Calculated results with some random noise added

α-GaN, H_i interstitial beside P substituting for N
functional: approximate HSE06
binding energy for all-neutral constituents: -0.05 eV

4H-SiC [P63mc], F occupying one C site adjacent to a single P atom replacing Si
functional: approximate HSE06
binding energy of the 0 complex: 1.52 eV

Hf0.5Zr0.5O2 in hafnia's polar orthorhombic form, with Hf and Zr in alternate (001) planes, Mg interstitial in the +2 charge state
functional: approximate r2SCAN
migration energy (along [1 0 0]): 2.26 eV

zinc-blende AlAs [F-43m], O_As-O_As complex
functional: approximate HSE06
remark: the host may rearrange around O_As–O_As(0)
position of the +2/0 level above the VBM: 0.43 eV

α-Al2O3, substitutional lanthanum on the aluminum sublattice next to yttrium substituting for aluminum
functional: approximate HSE06
remark: some electrons of La_Al–Y_Al(-2) may be the host's own
thermodynamic -1/-2 level above the valence band: 8.09 eV

monoclinic ZrO2 [P21/c], Ba replacing a Zr atom
functional: approximate HSE06
remark: the host may rearrange around Ba_Zr(0)
energy of the 0/-2 transition above the valence band top: 1.62 eV

GaSb [F-43m], migration of interstitial nickel, zinc-blende, charge 0
functional: approximate r2SCAN
diffusion barrier (in all three dimensions): 0.7 eV

germanium, As_Ge-P_Ge pair
functional: approximate HSE06
binding energy (positive if they attract) (As_Ge(+1) + P_Ge(+1) → As_Ge–P_Ge(+2)): -0.9 eV